Approximate values from a learned model (not simulated directly):

Calculations on La3YNiGe (Cmcm) with ML-r²SCAN yield a Debye temperature of 186 K. Calculations on the silver aluminum zirconium selenide AgAlZrSe4 (Imma, No. 74) with ML-r²SCAN+rVV10 and r²SCAN yield a m*_pol (electron) of 0.278 m_0. With ML-r²SCAN shifted to the HSE06 gap, we obtain for the lanthanum aluminum indium sulfide La3Al2InS9 (P21/m, No. 11) a birefringence value (Δn) at λ = 589 nm of 0.037. Calculations on As2BeCuO8Sr (P-1, No. 2) with ML-r²SCAN yield a stiffness coefficient c11 of 148 GPa. With ML-r²SCAN, we obtain for NaP2S6Sm (P21, No. 4) a m*_pol (electron) of 2.82 m_0. With ML-r²SCAN, we obtain for Ru2SbTe3 (Pm, No. 6) a ratio of absorption cross-section to particle volume for a small sphere suspended in water at wavelengths of 400 to 700 nm of 7.25 μm²/μm³. With ML-r²SCAN, we obtain for intermetallic Sr3Zr4Al12Pt13 (I-4m2, No. 119) a stiffness coefficient c44 of 51.9 GPa. Calculations on BiSe3Si (R-3, No. 148) with ML-r²SCAN+rVV10 shifted to the HSE06 gap yield a static electronic birefringence of 0.226.